{"formula": "YScO3/SrTiO3 heterostructure, coherently strained to (001)-oriented PrScO3", "xc": "an ML model of a dielectric-dependent hybrid + SOC", "remark": "this method failed a lab check", "valence-band offset (YScO3 minus SrTiO3) [eV]": -0.35}
{"formula": "tetragonal YSi2(001) covered by tetragonal Ta2B(001)", "xc": "ML-r²SCAN+rVV10", "remark": "this method failed a lab check", "work of separation W_sep [J/m^2]": 4.26}
{"formula": "AgBi2InSe5", "sg": "Cmc21", "xc": "ML-r2SCAN meta-GGA", "m_e* [m_0]": 0.33}
{"formula": "I4/mcm Nb5Si3(110) on P63/mmc Al5C3N(0001)", "xc": "ML-r²SCAN+rVV10", "remark": "this method failed a lab check", "work of separation W_sep [J/m^2]": 1.98}
{"formula": "Ca(001)/VN(110)", "xc": "ML-r²SCAN+rVV10", "remark": "this method failed a lab check", "work of separation W_sep [J/m^2]": 2.50}
{"formula": "(10-10)-oriented KScSe2O8 surface", "sg": "P-3m1", "case": "from the bulk band edges", "xc": "ML-HSE06 hybrid DFT", "valence band maximum below the vacuum level [eV]": 10.13}
{"formula": "Cs7RbCd2Bi4Au8", "sg": "C2/m", "xc": "ML-r2SCAN meta-GGA", "hole effective mass [m_0]": 1.17}
{"formula": "amorphous As20Te36Se44", "xc": "ML-r²SCAN+D3", "remark": "a learned potential made the glass", "estimated band gap excluding tail states [eV]": 1.20}